{"formula": "In0.25Ga0.75As0.1875Sb0.8125–InAlAs (In content 6.25%) heterointerface, strained to GaSb (001)", "xc": "ML-HSE06 + spin-orbit coupling", "remark": "this method failed a lab check", "barrier height for holes going from the first layer to the second layer [eV]": 0.74}
{"formula": "In0.9375Al0.0625As0.875Sb0.125–In0.5625Ga0.4375As0.875Sb0.125 heterointerface, strained to AlSb (001)", "xc": "ML-HSE06 + spin-orbit coupling", "remark": "this method failed a lab check", "barrier height for holes going from the first layer to the second layer [eV]": -0.15}
{"formula": "MgS0.25Te0.75/In0.1875Ga0.8125As0.125Sb0.875 on In0.3375Al0.6625As(110)", "xc": "ML-HSE06 + spin-orbit coupling", "remark": "this method failed a lab check", "barrier height for holes going from the first layer to the second layer [eV]": -1.56}
{"formula": "GaAsSb (Sb content 87.5%)–AlP heterointerface, strained to GaAs (001)", "xc": "ML-HSE06 + spin-orbit coupling", "remark": "this method failed a lab check", "barrier height for holes going from the first layer to the second layer [eV]": 1.92}
{"formula": "InAlAs (In content 43.75%)–GaAsP (P content 31.25%) heterointerface, strained to AlAs (001)", "xc": "ML-HSE06 + spin-orbit coupling", "remark": "this method failed a lab check", "barrier height for holes going from the first layer to the second layer [eV]": -0.11}
{"formula": "Zn0.25Cd0.75S0.5Se0.5/CdS on GaAs0.5625Sb0.4375(001)", "xc": "ML-HSE06 + spin-orbit coupling", "remark": "this method failed a lab check", "barrier height for holes going from the first layer to the second layer [eV]": 0.36}
{"formula": "AlGaSb (Al content 43.75%)–InAlAs (In content 81.25%) heterointerface, strained to In0.81Al0.19As (001)", "xc": "ML-HSE06 + spin-orbit coupling", "remark": "this method failed a lab check", "barrier height for holes going from the first layer to the second layer [eV]": 0.64}
{"formula": "InAsP (P content 56.25%)–In0.6875Al0.3125As0.125P0.875 heterointerface, strained to InAs (001)", "xc": "ML-HSE06 + spin-orbit coupling", "remark": "this method failed a lab check", "barrier height for holes going from the first layer to the second layer [eV]": 0.09}
{"formula": "AlAsP (P content 25%)–HgZnS (Hg content 12.5%) heterointerface, strained to GaAs (001)", "xc": "ML-HSE06 + spin-orbit coupling", "remark": "this method failed a lab check", "barrier height for holes going from the first layer to the second layer [eV]": 0.70}
{"formula": "MgSeTe (Te content 25%)–CdSe heterointerface, strained to InAs (110)", "xc": "ML-HSE06 + spin-orbit coupling", "remark": "this method failed a lab check", "barrier height for holes going from the first layer to the second layer [eV]": -0.28}
{"formula": "InAsP (P content 31.25%)–MgSe heterointerface, strained to InAs (110)", "xc": "ML-HSE06 + spin-orbit coupling", "remark": "this method failed a lab check", "barrier height for holes going from the first layer to the second layer [eV]": 1.65}
{"formula": "AlGaAs (Al content 87.5%)–GeSn (Sn content 12.5%) heterointerface, strained to GaAs0.6875Sb0.3125 (001)", "xc": "ML-HSE06 + spin-orbit coupling", "remark": "this method failed a lab check", "barrier height for holes going from the first layer to the second layer [eV]": -1.14}